Estimates, from a fitted model

ML-estimated incompressibility [gigapascals]
K2Na3Ho3In2Te10: 24.9
PrAs12Rh4: 128
Fe4O: 142
Hg7O2: 33.6
KSr2Nb3O10 (space group P2_1/m): 96
Zn0.14Fe0.86O: 158
AgOs2O6: 205
Rb3Bi2Cl9: 15.3
Cd0.6Au1.4: 119
RuClO: 43.8
Sr3HfTeSe4: 44.1
EuCr: 30.3
La0.01Nd0.99 (space group Im-3m): 31.8
O2AlC (space group P6_3/mmc): 129
Mg2.85Be0.15Sb1.4925Bi0.4975Te0.01: 43.0
Zr4.665Mn0.73Te2.05P1.555: 114